compound	symmetry	system	functional	remark	result
BiGaF8	C2/m	-	ML-hybrid DFT (HSE06)	-	estimated E_gap 4.4 eV
tetragonal Ca4P2O (001) covered by tetragonal K2MgH4 (001)	-	-	ML-r²SCAN+rVV10 with HSE06 band edges	-	VBO (film − the substrate) -1.7 eV
ReSbO6	P4/mmm	migration of the O vacancy, ion charge: -2, path: the easiest	ML-r²SCAN on a learned potential's paths	-	migration energy barrier 1.2 eV
Sn2Ba3S7	P21/c	(011) face, from the bulk band edges	ML-r²SCAN+rVV10	-	IP 5.2 eV
amorphous SiO2/HfO2 gate stack with 75% Li–25% C oxide dipole layer	-	-	ML-DFT (r2SCAN)	a learned potential made the glass; this method failed a lab check; the HfO2 is largely crystalline	Vt shift -0.91 V
orthorhombic ScSi (111)/hexagonal WSe2 (0001) interface	-	-	ML-r²SCAN+rVV10	this method failed a lab check	separation work 0.5 J/m^2
MgCa3Se4	P4/mmm	-	ML-hybrid DFT (HSE06)	-	estimated E_gap 3.0 eV
rhombohedral RbHoSe2 (10-11)/Gd2Pt2O7 (110) (Fd-3m) interface	-	-	ML-r²SCAN+rVV10	this method failed a lab check	separation work 1.1 J/m^2
CoZnAs2O7	P21/c	(001) face, from the bulk band edges	ML-hybrid DFT (HSE06)	-	IP 8.3 eV
Ti3Mn3GeSi2	P-62m	-	ML-DFT (r2SCAN)	-	bulk modulus K 127 GPa
Ca3SbAs	Cmce	-	ML-r²SCAN+rVV10	-	mh* 0.5 m_0
I4/mmm Sr4P2O(001) on I-4 Cu2ZnSnS4(001), fit 3	-	-	ML-r²SCAN+rVV10 with HSE06 band edges	-	VBO (film − the substrate) 0.3 eV
Ti3HfC4	R-3m	neutral missing Ti atom, Ti-rich	ML-DFT (r2SCAN)	-	defect formation enthalpy ΔHf 7.6 eV
Al3Ti5	I4/mcm	(112) face	ML-DFT (r2SCAN)	-	vacuum work function 3.8 eV
Mg8Ag3Al	P3m1	-	ML-DFT (r2SCAN)	-	Drude plasma frequency 4.7 eV
Hf2AlGa3S10	C2/m	(10-1) surface	ML-r²SCAN+rVV10	-	surface energy per unit area 0.4 J/m^2
Ni3ZrS3	R-3	-	ML-DFT (r2SCAN)	-	estimated E_gap 0.0 eV
Ca2YCu4O8	Cmmm	-	ML-DFT (r2SCAN)	-	estimated E_gap 0.0 eV
trigonal Nd2O3 (0001) covered by cubic NaF (100)	-	-	ML-r²SCAN+rVV10 with HSE06 band edges	4f levels left out	VBO (film − the substrate) -3.0 eV
LiPSe2	Fd-3m	(100) face	ML-r²SCAN+rVV10	-	IP 5.1 eV
Fr2Rb3Hg10Cl25	P21/m	-	ML-DFT (r2SCAN)	-	high-frequency relative permittivity 3.3
W3Au–ZrO2 interface	-	-	ML-DFT (r2SCAN)	a learned potential made the glass; this method failed a lab check	Φm,eff 4.2 eV
dichromium nitride	P2/c	-	ML-r²SCAN, quasi-harmonic to first order	-	r2SCAN-calculated average linear thermal expansivity at T = 300 K 9 ×10⁻⁶ K⁻¹
AlGa2Ru3	Cmmm	-	ML-DFT (r2SCAN)	-	estimated E_gap 0.0 eV